Predictions of a model fitted to DFT for real and hypothetical materials (not calculations)

ML-r2SCAN+U+rVV10 run on Sr₆TiAu in P1̄, No. 2 finished: second-order elastic constant C44 = 9.7 GPa
ML-r2SCAN+rVV10 run on HgAl₃RbPo₃I₆ in P3₂, No. 145 finished: second-order elastic constant C44 = 3.2 GPa
ML-DFT (r2SCAN) run on NbSeF3 in P212121 finished: second-order elastic constant C44 = 15.3 GPa
ML-DFT (r2SCAN) run on PtZn₃Y₄ in Pm, No. 6 finished: second-order elastic constant C44 = 38.1 GPa
ML-DFT (r2SCAN) run on Sr₃CaTa₂Mn₂Si₆Ni₆ in P4̄m2, No. 115 finished: second-order elastic constant C44 = 54.7 GPa
ML-r2SCAN+U run on In₂Fe₂Pr₂O₉ in Pbam, No. 55 finished: second-order elastic constant C44 = 70.0 GPa
ML-DFT (r2SCAN) run on silver monohydride in P6₃/mmc, No. 194 finished: second-order elastic constant C44 = 13.2 GPa
ML-DFT (r2SCAN) run on AlGaHgS₄ in Imma, No. 74 finished: second-order elastic constant C44 = 50.0 GPa
ML-DFT (r2SCAN) run on WCaBa₂S₆ in Fm3̄m, No. 225 finished: second-order elastic constant C44 = 17.2 GPa
ML-DFT (r2SCAN) run on Al₄Au₂Ba in Pnma, No. 62 finished: second-order elastic constant C44 = 47.3 GPa
ML-DFT (r2SCAN) run on FeNbLi₃Ba₃N₂O₄ in Pmna, No. 53 finished: second-order elastic constant C44 = 43.1 GPa
ML-DFT (r2SCAN) run on Fe₂Se₃S in Pm, No. 6 finished: second-order elastic constant C44 = 100.7 GPa